These notes report only estimates from a machine-learned model of what the named methods would give, not calculations or measurements. Some random noise has been added.

The short answer is that the ML-estimated r2SCAN relaxed separation work for the interface between Rh(001) and MgGa2O4(001) (spinel structure) containing 13.0 atoms/nm² of S (remark: not checked against measurements) is 0.2 J/m².
In the case of the Ta(110)/M′-fergusonite-type YTaO4(010) junction incorporating 4.7 P atoms per square nanometre (remark: this method failed a lab check: a work of adhesion's change between two substrates), the interfacial work of separation (both surfaces relaxed, impurity retained by the one that binds it more strongly) from ML-estimated r2SCAN+rVV10 is about 0.8 J/m².
For reference, the ML-estimated r2SCAN work of adhesion (energy per area to part the interface into relaxed surfaces, leaving the impurity where the energy is lower) for a film of Be(0001) on Nb-ended NbB2(0001) (aluminium diboride structure) with Si impurities at 3.4e14 cm⁻² at the interface (remark: not checked against measurements) is about 2.39 J/m².
Evaluating the work of separation after relaxation for the Bi(0001)/zircon-type YVO4(100) interface with C at 3.7 atoms per nm² (remark: not checked against measurements) with ML-estimated r2SCAN gives 0.3 J/m².
Checked the ML-estimated r2SCAN relaxed separation work for the Nb(110)/Ta-ended tungsten carbide-type TaN(0001) interface with an amount of C equivalent to 0.38 ML (remark: not checked against measurements) and got about 6.0 J/m2.
Here the work of separation after relaxation for an overlayer of Y(0001) on rock salt-type HfC(001) with 5.6e14 Si atoms per square centimetre at the buried interface (remark: not checked against measurements) is given by ML-estimated r2SCAN as about 1.7 J/m².
Here the work of adhesion (energy per area to part the interface into relaxed surfaces, leaving the impurity where the energy is lower) for an overlayer of Sn(100) on Ta-ended aluminium diboride-type TaB2(0001) with N at a dose of 8.1e14 cm^-2 at the buried interface (remark: not checked against measurements) is given by ML-estimated r2SCAN as 0.90 J/m2.
According to ML-estimated r2SCAN+rVV10, the work of separation (relaxed, with the impurity staying on whichever surface gives the lower energy) for TiSi-ended Ti5Si3(0001) (Mn5Si3 structure) coated with Sc(0001), with Mn impurities at 3.5e14 cm⁻² at the boundary (remark: this method has passed no lab check, and failed one on pairs that react) equals 3.4 J/m2.
This section concerns a film of Ni(111) on RuO2(110) (rutile structure) with O at an areal density of 8.9 nm^-2 at the interface (remark: this method has passed no lab check, and failed one on pairs that react), whose relaxed film-substrate work of separation in ML-estimated r2SCAN+rVV10 is about 1.4 J/m².
At the ML-estimated r2SCAN level, the relaxed film-substrate work of separation for the Au(111)-on-Ti-ended tetragonal perovskite-type PbTiO3(100) interface carrying 6.1 atoms/nm² of N (remark: not checked against measurements) is about 0.1 J/m².
What does ML-estimated r2SCAN give for the interfacial work of separation (both surfaces relaxed, impurity retained by the one that binds it more strongly) of the Ag(111)/baddeleyite-type HfO2(001) interface after the addition of Ti at 1/4 monolayer coverage (remark: not checked against measurements)? 1.2 J/m².
This section concerns Cr(110) on ZnO(10-10) (wurtzite structure) with 4.0e14 atoms/cm² of C where the two meet (remark: not checked against measurements), whose impurity-modified work of separation in ML-estimated r2SCAN is 1.4 J/m2.
In the case of Cu(111) on TiN(110) (rock salt structure) with P at 1/3 monolayer coverage trapped beneath the film (remark: this method has passed no lab check, and failed one on pairs that react), the relaxed work of separation from ML-estimated r2SCAN+rVV10 is 2.53 J/m².
